triclinic BeCd4Ge8Mg3N12Sb4 (space group P-1)
functional: ML-DFT-r2SCAN
CBM effective mass: 0.236 mₑ

Er3Th6Mn6H9Cl5 (space group F-43m)
functional: ML-DFT-r2SCAN
modulus of rigidity: 38.8 GPa

Ir(111) on top of Mo-terminated Mo3Si(001)
functional: ML-r²SCAN+rVV10
remark: this method failed a lab check
separation work: 4.71 J/m²

ZrOs on Ge(111)
functional: ML-r²SCAN with HSE06 band edges
remark: this method failed a lab check
Ec − EF at the interface: 0.41 eV

orthorhombic copper antimony diselenide (space group Pnma), nitrogen-on-selenium substitution, defect formation energy minimized over growth conditions
functional: ML-r²SCAN+rVV10 with HSE06 band edges
remark: further charges may be stable
ΔHf (EF = E_VBM + Eg/2): 2.18 eV

glassy Si0.63K0.26P0.11O1.665
functional: ML-r²SCAN+rVV10
remark: a learned potential made the glass
energy of formation from the elements: -2.79 eV atom⁻¹

amorphous Sc45Co55 at 2.505 g/cm³
functional: ML-DFT-r2SCAN
remark: a learned potential made the glass
DC dielectric constant: 15.8

tetragonal Cr2CsF11Sr2 (space group I4/mmm)
functional: ML-r²SCAN+U
CBM effective mass: 4.2 mₑ